Values estimated by a neural network for materials that may not exist (not calculations)

Formula, Symmetry, Functional, Remark, Result
C₂H₅N₄O₃PCa, C2/c, ML-r²SCAN+SOC, -, conduction-band spin-splitting constant α 0.0000 eV Å
Rb₃Na₄Ag₉W₈O₃₂, P1̄, ML-r2SCAN, -, net spin moment 0.000 μB per atom
La₂CuN₂, I4/mmm, ML-r2SCAN, -, reflectivity (650 nm) 22.2 %
Ce₂Co₅B₂, P6₃/mmc, ML-r2SCAN, -, ε_2^inter(1 eV) 45.8
ordered K₀.₁₂₅Rb₀.₃₇₅Li₀.₅O, Pc, ML-HSE06, -, refractive index 1.576
Y₅Te₅Se₂, C2/m, ML-r²SCAN+rVV10, -, ε_2^inter(1 eV) 4.40
Ta₄SiAsOsC, P6̄m2, ML-r2SCAN, -, transverse speed of sound 2.83 km/s
Y(0001)/YVO₄(110) stack, -, ML-r²SCAN+rVV10, this method failed a lab check, contact angle (CA) 28 degrees
AlPd₅P, P4/mmm, ML-r2SCAN, -, ρ_0 × λ 31.2 ×10⁻¹⁶ Ω m²
RbMg₃O₆, P1̄, ML-r2SCAN, -, net spin moment 0.001 μB per atom
Ba₄LaCu₃O₉, Pm3̄n, ML-r2SCAN, -, ε_2^inter(1.25 eV) 1.14
CaLaNi₂Ge₄, Amm2, ML-r2SCAN, -, (ρλ)_max (worst transport axis) 28.8 ×10⁻¹⁶ Ω m²